ML-HSE06 predicts that a Cl-on-O substitution in Fr2Zr(SeO3)2F2 (Cmce, No. 64) (remark: further charges may be stable) has a transition level above valence band (+1/0) of 2.49 eV.
ML-DD-RSH-CAM predicts that the Te self-interstitial in TiSiTeO7 (Pna21, No. 33) (remark: further charges may be stable) has a transition level above valence band (+1/0) of 4.65 eV.
ML-r2SCAN with HSE06 band edges gives the Lu self-interstitial in LuVO2(SO3)2 (P21/c, No. 14) (remark: further charges may be stable) a transition level above valence band (+1/0) of 2.34 eV.
ML-r2SCAN with HSE06 band edges predicts that a Sn vacancy in Zn3Sn2Pt4O15 (Cmcm, No. 63) (remark: further charges may be stable) has a transition level above valence band (+1/0) of 0.48 eV.
ML-HSE06 gives a Se-on-P substitution in Ag3Sn2Si3P6 (I-43m, No. 217) (remark: further charges may be stable) a transition level above valence band (+1/0) of 0.41 eV.
ML-r2SCAN with HSE06 band edges predicts that a Sn-on-In substitution in InAlN2 (Pna21, No. 33) (remark: further charges may be stable) has a transition level above valence band (+1/0) of 2.74 eV.
ML-r2SCAN+rVV10 with HSE06 band edges gives N on O's site in PdGeO4 (C2/m) (remark: further charges may be stable) a transition level above valence band (+1/0) of 0.41 eV.
ML-r2SCAN with HSE06 band edges predicts that a Mn-on-Ga substitution in FeGa3 (P42/mnm, No. 136) (remark: further charges may be stable) has a transition level above valence band (+1/0) of 0.45 eV.
ML-HSE06 predicts that Mg on Ag's site in YAgO2 (P63/mmc) (remark: further charges may be stable) has a transition level above valence band (+1/0) of 2.72 eV.
ML-DD-RSH-CAM gives a Br-on-Se substitution in ScSiSe3 (R-3, No. 148) (remark: further charges may be stable) a transition level above valence band (+1/0) of 2.18 eV.
ML-r2SCAN with HSE06 band edges gives a Cl-on-O substitution in SrWO4 (I41/a, No. 88) (remark: further charges may be stable) a transition level above valence band (+1/0) of 3.91 eV.
ML-r2SCAN+rVV10 with HSE06 band edges predicts that a S vacancy in KPrS2 (R-3m, No. 166) (remark: further charges may be stable; 4f levels left out) has a transition level above valence band (+1/0) of 2.87 eV.